# Machine-learning estimates for real and hypothetical materials

## lanthanum yttrium lutetium oxide La17Y6LuO36 in No. 1
ML-hybrid DFT (HSE06) results
estimated band-gap energy: 5.3 eV

## amorphous Ni80Zn20 alloy
ML-DFT (r2SCAN) results
remark: a learned potential made the glass; the modulus is about 15% above a fully relaxed glass's
E: 117 GPa